Machine-learning estimates for materials that may not exist (not simulated directly):

Task: estimate the ML-r2SCAN+rVV10 result for C8H8OSe2 (space group P-1, No. 2).
Answer: mean electron mass 2.9 m_e

Q: What does ML-r2SCAN+U give for the calcium yttrium iron oxide CaYFeO4 (space group P4/nmm, No. 129)?
A: The mean electron mass is 7.8 m_e.

Q: What does ML-DFT (r2SCAN) give for CsCrO3F (space group Cc, No. 9)?
A: The mean electron mass is 13.3 m_e.

Q: What does ML-DFT (r2SCAN) give for the magnesium beryllium gallium nitride MgBe2Ga2N4 (space group P-3m1, No. 164)?
A: The mean electron mass is 0.268 m_e.

Q: What does ML-r2SCAN+rVV10 give for RuBrF3 (space group C2/m, No. 12)?
A: The mean electron mass is 7.4 m_e.

Task: estimate the ML-DFT (r2SCAN) result for the francium technetium oxide FrTcO4 (space group I4_1/amd, No. 141).
Answer: mean electron mass 2.8 m_e

Q: What does ML-DFT (r2SCAN) give for the rubidium rhodium uranium oxide Rb2RhU3O12 (space group C2/c, No. 15)?
A: The mean electron mass is 13.4 m_e.

Q: What does ML-DFT (r2SCAN) give for NiTb2TiO6 (space group P21/c)?
A: The mean electron mass is 4.8 m_e.